Properties predicted by machine learning (not first-principles results):

According to ML-r2SCAN meta-GGA, triclinic Ag2 Mg5 O16 P4 (P1̄, #2) has an effective mass of holes of 11.1 mₑ.

According to ML-r2SCAN meta-GGA, rhombohedral sodium chromium iridium sulfide (Na₄CrIr₃S₈) (R3̄m, #166) has an effective mass of holes of 2.04 mₑ.